Surrogate-model predictions for known or invented materials:

We ran ML-r2SCAN+rVV10 on TiAl(101) on Sc-ended ScB2(11−21) (aluminium diboride structure) (remark: this method failed a lab check) and found that its ideal work of separation (W_sep) is 2.44 J/m2.